Neural-network predictions (not calculations).

When Fe4Ag3DyO12 (space group Im-3, no. 204) is calculated with ML-HSE, the ε_∞ is 8. When K(110) on Ti-ended PbTiO3(100) (tetragonal perovskite structure) is calculated with ML-r2SCAN+rVV10 (remark: this method failed a lab check), the work of separation is 1.0 J/m^2. When amorphous C59H29Zn8O4 (density 1.526 g/cm³) is calculated with ML-r2SCAN+rVV10 (remark: a learned potential made the glass), the formation energy per atom is 0.0 eV/atom. We ran ML-r2SCAN on a learned potential's paths on Na migration by the vacancy mechanism in Na2GeP2 (space group Ibam) (charge: 2, path: the easiest) and found that its migration energy barrier is 0.3 eV. When InxAl1−xAs (x = 0.3125)/In0.6875Ga0.3125As0.5P0.5 grown on InP(001) is calculated with ML-HSE06 with spin–orbit coupling (remark: this method failed a lab check), the VBM of In0.3125Al0.6875As relative to In0.6875Ga0.3125As0.5P0.5 is -0.1 eV. When P63mc AlN(11-20) on R-3c GaF3(10-11) is calculated with ML-r2SCAN+rVV10 with HSE06 band edges, the VBM of AlN relative to GaF3 is 3.8 eV. When In0.0625Ga0.9375As0.4375P0.5625/GaP grown on GaAs(110) is calculated with ML-HSE06 with spin–orbit coupling (remark: this method failed a lab check), the VBM of In0.0625Ga0.9375As0.4375P0.5625 relative to GaP is 0.1 eV. We ran ML-r²SCAN on NiSb/Si(001) and found that its areal energy density of the interface is 0.7 J/m^2. We ran ML-r2SCAN+rVV10 on double-layer MnNiSe4 (remark: this method failed a lab check) and found that its work of separation is 0.41 J/m^2. We ran ML-r2SCAN+rVV10 with HSE06 band edges on Cc Ga2Se3(010) on Fm-3m BaF2(111) and found that its VBM of Ga2Se3 relative to BaF2 is 4.4 eV. We ran ML-r²SCAN on the (110) face of Ti2Ba2Si3O12 (space group P213, no. 198) and found that its IP is 6.5 eV. When a S-on-Ag antisite in AlAgGeS4 (space group I-4, no. 82) (defect formation energy minimized over growth conditions) is calculated with ML-r2SCAN with HSE06 band edges (remark: further charges may be stable), the formation energy (E_F = E_g/2) is 1.4 eV. We ran ML-r2SCAN+rVV10 on cotunnite-type BaH2(001) with an orthorhombic Cr3C2(001) overlayer, lattice match 2 (remark: this method failed a lab check) and found that its work of separation is 1.7 J/m^2. We ran ML-GGA-PBEsol on the (001) face of Cu3Y6Ca2Sr (space group P21, no. 4) and found that its γ_surf is 0.7 J/m^2. We ran ML-r²SCAN on the (111) face of RuNb2B (space group Amm2, no. 38) and found that its γ_surf is 2.7 J/m^2. When V2C/β-Ga2O3(-201) is calculated with ML-r2SCAN with HSE06 band edges (remark: this method failed a lab check), the electron barrier height is -0.2 eV. We ran ML-HSE on C22H34N2Sn2O20 (space group P-1, no. 2) and found that its estimated VBM–CBM gap is 4.4 eV. We ran ML-r2SCAN+rVV10 on single-layer HfSe2 supported on 1T-TaS2 and found that its ideal work of separation (unrelaxed) is 0.3 J/m^2. When cubic antiperovskite Na3OCl(100) on top of quartz-type AlAsO4(01-12) is calculated with ML-r2SCAN+rVV10 with HSE06 band edges, the VBM of Na3OCl relative to AlAsO4 is 2.7 eV. We ran ML-HSE on the (100) face of LaRb3Se3 (space group P213, no. 198) (from the bulk band edges) and found that its IP is 4.1 eV. When the (100) face of NiY2SiO6 (space group C2/c, no. 15) (from the bulk band edges) is calculated with ML-HSE, the IP is 6.7 eV. When tetragonal LaOF(001) on top of orthorhombic Ag3PS4(100), lattice match 2 is calculated with ML-r2SCAN+rVV10 with HSE06 band edges, the VBM of LaOF relative to Ag3PS4 is -1.1 eV. We ran ML-HSE06 with spin–orbit coupling on ZnSe/HgxZn1−xSe (x = 0.3125) grown on InP(001) (remark: this method failed a lab check) and found that its CBM of Hg0.3125Zn0.6875Se relative to ZnSe is -0.7 eV. We ran ML-r²SCAN on BaCa4Mg (space group P4/mmm) and found that its formation enthalpy is 0.0 eV/atom.